Estimated by a model fitted to DFT

The Be_Y-V_Y pair in cubic Y2O3 was studied in estimated HSE06 (remark: shallow levels aren't counted), where its -3/-4 thermodynamic level below the CBM equals 3.23 eV.